A fitted model's guesses for possibly hypothetical materials.

- Th3Au3Cl4 (I-43d), Au and Cl on each other's sites, charge: 0: ML-r2SCAN energy cost of swapping two nearby atoms 1.51 eV